monoclinic Hg$_2$ZnS$_3$ (Cc)
functional: ML-GW (G0W0 from HSE06)
estimated electronic band gap: 1.41 eV

orthorhombic Re$_3$MoAu$_8$N$_4$ (Imm2)
functional: ML-HSE06 hybrid DFT
estimated electronic band gap: 0.00 eV

InMo3N5 (Cm)
functional: ML-HSE06 hybrid DFT
estimated electronic band gap: 0.00 eV

Cs3In2I7 (I4/mmm)
functional: ML-HSE06 hybrid DFT
estimated electronic band gap: 0.00 eV

monoclinic KRe$_2$O$_4$F$_7$ (P2/c)
functional: ML-HSE06 hybrid DFT
estimated electronic band gap: 4.97 eV

orthorhombic VTe$_3$Se (Cmmm)
functional: ML-HSE06 hybrid DFT
estimated electronic band gap: 0.00 eV

monoclinic Sr$_{21}$YIn$_7$O$_8$ (C2/c)
functional: ML-HSE06 hybrid DFT
estimated electronic band gap: 0.00 eV

trigonal Pr$_2$Co$_2$I (P321)
functional: ML-HSE06 hybrid DFT
remark: 4f levels left out
estimated electronic band gap: 0.00 eV

orthorhombic Ba$_2$CuWO$_6$ (Cmc2$_1$)
functional: ML-HSE06 hybrid DFT
estimated electronic band gap: 3.48 eV

orthorhombic VRhSb$_2$ (Pnnm)
functional: ML-HSE06 hybrid DFT
estimated electronic band gap: 0.00 eV

trigonal Mg$_7$Ca$_5$O$_{12}$ (P$\bar{3}$m1)
functional: ML-DD-r²SCANH with spin-orbit coupling
estimated electronic band gap: 7.36 eV

ZrHfSrMgO₆ (F4̄3m, No. 216)
functional: ML-HSE06 hybrid DFT
estimated electronic band gap: 5.49 eV